Surrogate-model predictions for materials that may not exist.

Within ML-r²SCAN, NaLiPd₁₀Se₈S₈ (No. 82) is found to have a Poisson's ratio σ of 0.39.
Within ML-r²SCAN, Mg₂RhGa (No. 194) is found to have a Poisson's ratio σ of 0.32.
Within ML-r²SCAN, CoNi₂AuO (No. 123) is found to have a Poisson's ratio σ of 0.34.
Within ML-r²SCAN, Cs₂H₂SiP₄O₁₄ (No. 2) is found to have a Poisson's ratio σ of 0.26.
Within ML-r²SCAN, Ta₅Si₄ (No. 92) is found to have a Poisson's ratio σ of 0.30.
AgGa₅Se₈ (No. 36) was studied in ML-r²SCAN+rVV10, where its Poisson's ratio σ equals 0.29.
Within ML-r²SCAN, Nb26In3Sb3P7Pd12 (P-3m1) is found to have a Poisson's ratio σ of 0.34.
Within ML-r²SCAN, Cu3TaSe2S2 (Cmm2) is found to have a Poisson's ratio σ of 0.24.
HfPdIr₅ (No. 123) was studied in ML-r²SCAN, where its Poisson's ratio σ equals 0.29.
Fe₃CoAl₈O₁₆ (No. 115) was studied in ML-r²SCAN+U, where its Poisson's ratio σ equals 0.30.
Within ML-r²SCAN, Hf2MnAg4As4 (Pm) is found to have a Poisson's ratio σ of 0.33.
La₂AsFeO₆ (No. 14) was studied in ML-r²SCAN, where its Poisson's ratio σ equals 0.32.
Within ML-r²SCAN, NbAl₂V (No. 221) is found to have a Poisson's ratio σ of 0.33.
Within ML-r²SCAN, Mn₄Tl₂Co₇As₅ (No. 166) is found to have a Poisson's ratio σ of 0.30.
Within ML-r²SCAN, Pt₂NiIn (No. 123) is found to have a Poisson's ratio σ of 0.33.
Within ML-r²SCAN+rVV10, C₆H₈AgIMg₂ (No. 2) is found to have a Poisson's ratio σ of 0.31.
Zr2RuGa (P4/mmm) was studied in ML-r²SCAN, where its Poisson's ratio σ equals 0.34.
Within ML-r²SCAN+rVV10, Sn₃Ge₂Se₆S₄ (No. 11) is found to have a Poisson's ratio σ of 0.26.
ScPd5Ge (P4/mmm) was studied in ML-r²SCAN, where its Poisson's ratio σ equals 0.32.
Within ML-r²SCAN+U, Ba₃Cr₂HfO₉ (No. 5) is found to have a Poisson's ratio σ of 0.24.
Ag₂RuPd₃ (No. 194) was studied in ML-r²SCAN, where its Poisson's ratio σ equals 0.36.
Within ML-r²SCAN, Sr₁₅Al₇Ga₃₂Cu₂₂Pd₂ (No. 146) is found to have a Poisson's ratio σ of 0.27.
Na4Ni3Ag4PdSe8 (R-3m) was studied in ML-r²SCAN+rVV10, where its Poisson's ratio σ equals 0.35.
C₄H₁₆Cl₂MgN₄O₈ (No. 2) was studied in ML-r²SCAN+rVV10, where its Poisson's ratio σ equals 0.33.